Output of a DFT surrogate for possibly hypothetical materials (not calculations)

Within an ML model of a dielectric-dependent hybrid with spin–orbit coupling, β-Al0.25In0.5Ga1.25O3/β-In0.25Ga1.75O3 on β-Al0.75In0.5Ga0.75O3(−201) (remark: this method failed a lab check) is found to have a VBO (β-Al0.25In0.5Ga1.25O3 relative to β-In0.25Ga1.75O3) of 0.2 eV.

amorphous Zr0.7Tb0.3O1.85 on GaN was studied in ML-r2SCAN with hybrid band edges (remark: a learned potential made the glass; this method failed a lab check; 4f levels left out), where its CBO (Zr0.7Tb0.3O1.85 minus GaN) equals 1.4 eV.

Na on In's site in Na2PdIn2O6 (space group C2/m) was studied in ML-r2SCAN with HSE06 band edges (remark: further charges may be stable), where its (0/+) donor level above the valence band equals 0.6 eV.

The lanthanum–zinc anti-site defect pair in La2Zn3Ge (space group Pmm2, #25) (charge: 0) was studied in ML-r²SCAN, where its ΔE for site exchange of a nearby atom pair equals 2.6 eV.

Within ML-HSE, a Nb-site vacancy in Nb2Pd3O8 (space group Pbam, #55) (remark: further charges may be stable) is found to have a (−/0) acceptor level above the valence band of 0.8 eV.

Within ML-HSE, the (10-14) surface of LiLuSe2 (space group R-3m) (from the bulk band edges) is found to have an IP of 5.6 eV.

Sr3V2Si4Sn3N14 (space group P-1) was studied in ML-GW (G0W0@r2SCAN), where its predicted bandgap equals 1.8 eV.

The (0001) surface of BaRa2Te3 (space group P-3m1, #164) was studied in ML-r2SCAN+rVV10, where its surface energy per unit area equals 0.7 J/m^2.